Rough figures, taken from calculations and perturbed at random

When diffusing Al interstitials [+3] in CaF2 in Fm-3m (fluorite-type) is calculated with approximate HSE06 (remark: 2 of the search's elastic bands or relaxations gave no result, which could hide a lower path), the rate-limiting migration barrier (in all three dimensions) is 2.01 eV. When Cu migration by the interstitial mechanism in Si in Fd-3m (diamond-cubic, charge 0, unpaired electrons: 1) is calculated with approximate HSE06 (remark: At the lowest form or the saddle a carrier is only weakly bound, and spreads over much of the supercell), the migration enthalpy (in all three dimensions) is 0.32 eV. We ran approximate r2SCAN on Zr on Ni moving with a neighbouring V_Ni in NiSi2 in Fm-3m (fluorite-type) (remark: In r2SCAN the search met a form with two or more host atoms on other elements' sites, 2.4 eV under the path's top; The r2SCAN search in 96 sites also met a path whose top is at only about 3.2 eV) and found that its hopping barrier for long-range diffusion (at least along [0 1 1]) is 3.41 eV. When mobile interstitial B in charge state -1 in WS2 in P63/mmc (bulk 2H) is calculated with approximate r2SCAN, the migration energy (within the (0 0 1) plane) is 1.56 eV. We ran approximate HSE06 on migration of interstitial C in AlAs in F-43m (zinc-blende, charge -2) and found that its rate-limiting migration barrier (in all three dimensions) is 0.83 eV. We ran approximate r2SCAN on mobile interstitial La in the +3 charge state in YOF (rhombohedral) (remark: In r2SCAN the search met a form with two or more host atoms on other elements' sites, 3.7 eV under the path's top) and found that its migration barrier (within the (0 0 1) plane) is 3.57 eV. We ran approximate r2SCAN on Cr_i with charge +1 in GaSb in F-43m (zinc-blende, unpaired electrons: 5) and found that its migration barrier (in all three dimensions) is 0.83 eV. We ran approximate HSE06 on migration of interstitial Ga in LaAlO3 in R-3c (rhombohedral, charge +1) and found that its migration enthalpy (in all three dimensions) is 0.8 eV.